ruthenium aluminide (110)/orthorhombic perovskite-structured yttrium orthoaluminate (100) interface; ML-r2SCAN+rVV10 (remark: this method failed a lab check); adhesion work (no more than twice the surface energy of the metal) 1.55 J/m²
YNbO4 (C2/m, #12); ML-r2SCAN meta-GGA; hole DOS effective mass 7.8 m_0